Machine-learning estimates, not calculations

Fm-3m Ca(111) on Pm-3n V3Sb(100) by ML-r²SCAN+rVV10 => work of separation 1.93 J m-2
Pm-3m LuMg(100) on P63/mmc Ti2AlC(0001) by ML-r²SCAN+rVV10 => work of separation 2.89 J m-2
film of LuPd(111) (Pm-3m) on TmIn3(111) (Pm-3m) by ML-r²SCAN+rVV10 => work of separation 2.3 J m-2
P-3m1 PtTe2(0001) on Pm-3n W(100) by ML-r²SCAN+rVV10 => work of separation 2.53 J m-2
film of Pr2O2S(0001) (P-3m1) on Bi2O2Te(101) (I4/mmm) by ML-r²SCAN+rVV10 => work of separation 0.57 J m-2
film of SrMg(100) (Pm-3m) on TmOI(001) (P4/nmm) by ML-r²SCAN+rVV10 (remark: this method failed a lab check: work of separation) => work of separation 0.77 J m-2
film of HfB12(110) (Fm-3m) on Fe2B(001) (I4/mcm) by ML-r²SCAN+rVV10 => work of separation 4.75 J m-2
film of RuGa2(001) (Fddd) on LaCuOS(102) (P4/nmm) by ML-r²SCAN+rVV10 => work of separation 1.24 J m-2
C2/c Pd5B2(201) on Pnma Ru4Si3(010) by ML-r²SCAN+rVV10 => work of separation 3.56 J m-2
film of BN(0001) (P6_3/mmc) on TlI(001) (Cmcm) by ML-r²SCAN+rVV10 => work of separation 0.27 J m-2
I4/mmm MoSi2(001) on Cmcm CaTi2O4(010) by ML-r²SCAN+rVV10 => work of separation 2.7 J m-2
film of V5Si3(100) (I4/mcm) on Ca2Ge(100) (Pnma) by ML-r²SCAN+rVV10 (remark: this method failed a lab check: work of separation) => work of separation 2.12 J m-2